# Predictions of a model fitted to DFT for possibly hypothetical materials (not calculations)

Calculations on CuNa₂Nb₂O₆Ta in P6₃/mmc with ML-DFT-r2SCAN yield a Tr(κ_L)/3 of the isotopically pure material at room temperature (BTE, r2SCAN functional) of 20 W/(m K). Calculations on Br₆CuNp in C2 (absolute temperature 300 K) with ML-r2SCAN+U yield a phonon thermal conductivity of the isotopically pure crystal of 0.7 W/(m K). With ML-DFT-r2SCAN, we obtain for Ag₃O₇S₂ in P1̄ (temperature: 300) a Tr(κ_L)/3 of the isotopically pure material at room temperature (BTE, r2SCAN functional) of 0.5 W/(m K). With ML-r2SCAN+rVV10, we obtain for CaSn2Ge3S6 in Pbcn a Tr(κ_L)/3 of the isotopically pure material at room temperature (BTE, r2SCAN functional) of 1.3 W/(m K). Calculations on AlCd₂HgS₄ in Pmn2₁ (temperature: 300) with ML-DFT-r2SCAN yield a Tr(κ_L)/3 of the isotopically pure material at room temperature (BTE, r2SCAN functional) of 1.3 W/(m K). Calculations on GeNiO₃ in Pnma (absolute temperature 300 K) with ML-r2SCAN+U yield a phonon thermal conductivity of the isotopically pure crystal of 16 W/(m K). With ML-DFT-r2SCAN, we obtain for Mg2(PO4)(OH) in Pnma (at 300 K) a phonon thermal conductivity of the isotopically pure crystal of 5 W/(m K). With ML-DFT-r2SCAN, we obtain for CsLaP₂S₆ in P2₁/c a Tr(κ_L)/3 of the isotopically pure material at room temperature (BTE, r2SCAN functional) of 0.7 W/(m K). With ML-DFT-r2SCAN, we obtain for Rb2Ti4O9 in C2/m a Tr(κ_L)/3 of the isotopically pure material at room temperature (BTE, r2SCAN functional) of 2.7 W/(m K). With ML-DFT-r2SCAN, we obtain for SrAl₄O₇ (strontium dialuminate) in C2/c a Tr(κ_L)/3 of the isotopically pure material at room temperature (BTE, r2SCAN functional) of 8 W/(m K). Calculations on CaCuDyTe₃ in Cmcm (absolute temperature 300 K) with ML-r2SCAN+rVV10 yield a phonon thermal conductivity of the isotopically pure crystal of 1.4 W/(m K). With ML-DFT-r2SCAN, we obtain for Mg₁₆N₂₉Si₅Ta₇ in I4̄2d (temperature: 300) a Tr(κ_L)/3 of the isotopically pure material at room temperature (BTE, r2SCAN functional) of 20 W/(m K). Calculations on Mg3Mn3Sb4Se6S6 in Imma (temperature: 300) with ML-DFT-r2SCAN yield a Tr(κ_L)/3 of the isotopically pure material at room temperature (BTE, r2SCAN functional) of 1.7 W/(m K). With ML-DFT-r2SCAN, we obtain for GaKN₄Zr₂ in I4̄ (temperature: 300) a Tr(κ_L)/3 of the isotopically pure material at room temperature (BTE, r2SCAN functional) of 10 W/(m K). Calculations on FeGaNd₃Se₇ in P6₃ (absolute temperature 300 K) with ML-DFT-r2SCAN yield a phonon thermal conductivity of the isotopically pure crystal of 0.7 W/(m K). Calculations on LiNaS₂Zn in P6₁22 with ML-r2SCAN+rVV10 yield a Tr(κ_L)/3 of the isotopically pure material at room temperature (BTE, r2SCAN functional) of 2.3 W/(m K).